# A fitted model's guesses for materials that may not exist (not first-principles results)

| compound | space group | functional | E_f [eV per atom] |
|---|---|---|---|
| AuPd₂Mg | P4/mmm, no. 123 | ML-r2SCAN meta-GGA | -0.5 |